This document contains no calculations or measurements, only machine-learned estimates of what each named method would give. Some random noise has been added.

For a system consisting of one Cu atom in an interstitial position at the boundary between Si(110) and a film of CaSi (remark: an idealized interface), the ML-DFT-r2SCAN segregation energy per dopant atom is about -1.3 eV.
If you need the binding energy (isolated defects minus complex) for neutral pair from neutral constituents for substitutional B adjacent to a Ru interstitial defect in Si (silicon), ML-DFT-HSE06 gives about 1.2 eV.
The ML-DFT-r2SCAN functional places the segregation energy (dopant energy at the best interface site minus that inside the semiconductor) for an interface between PdSn and Si(111) containing Sb substituting for Si (remark: an idealized interface) at -1.1 eV.
The interstitial trapping energy (energy before capture minus energy after, neutral charge states throughout) that ML-DFT-HSE06 assigns to interstitial Pt added to a dopant-vacancy complex of composition Se3V in α-germanium is 1.8 eV.
If ML-DFT-r2SCAN is used for Ge occupying one Si site at the boundary between Si(001) and a film of RhSn$_2$ (remark: an idealized interface), the resulting bulk-to-interface segregation energy is -0.1 eV.
ML-DFT-r2SCAN | an interstitial Au atom at the Ge(111) face beneath a layer of Zr$_2$Si (remark: an idealized interface) | segregation energy (dopant energy at the best interface site minus that inside the semiconductor) | -2.7 eV
The entry for the Ni–Mo complex (Ni_Hf–Mo_i) in hafnon (hafnium orthosilicate) records the ML-DFT-HSE06 complex binding energy (positive if bound) for neutral defects as about 9.29 eV.
ML-DFT-HSE06 binding energy (positive if bound) for neutral defects for Cl on O's site next to Mo on N's site in Si2N2O (Cmc21): about 4.0 eV.
In the ML-DFT-HSE06 description of a Ca substitutional on Si next to C at an interstitial site in zircon (ZrSiO₄), the binding energy of the complex for neutral pair from neutral constituents (> 0 is attractive) is 5.1 eV.
Evaluating the impurity-modified work of separation for an interface holding 5.4 atoms/nm² of Al between Sn(100) and ε-TaN-type TaN(10$\bar{1}$1) (remark: this method has passed no lab check, and failed one on pairs that react) with ML-r2SCAN+rVV10 gives about 1.91 J m⁻².
Density functional theory with ML-DFT-HSE06 puts the binding energy (positive if they attract) (between neutral defects) for C on Se's site next to interstitial Sc in zinc-blende ZnSe (F-43m) at 4.5 eV.
